Estimated by a model fitted to DFT

Within ML-predicted HSE06, the S-H pair (S_O–H_i) in cubic yttrium oxide is found to have a complex binding energy (neutral defects, positive means attraction) of 0.51 eV.
Within ML-predicted HSE06, the Y-Mn pair (Y_Zn–Mn_i) in zinc-blende ZnS (F-43m) (remark: shallow levels aren't counted) is found to have a charge-state transition level (2+/3+) referenced to the VBM of 0.52 eV.